| compound | symmetry | functional | remark | result |
|---|---|---|---|---|
| SnV2W2Si10 | I4/mmm | ML-DFT (r2SCAN) | - | shear modulus 155 GPa |
| amorphous H48C24N14Zn14 at 2.080 g/cm³ | - | ML-r2SCAN+rVV10 | a learned potential made the glass | formation energy -0.1 eV/atom |